| crystal | functional | remark | electron barrier [eV] |
|---|---|---|---|
| LaZn on AlGaN2(10-10) | ML-r2SCAN with HSE06 band edges | this method failed a lab check | 1.87 |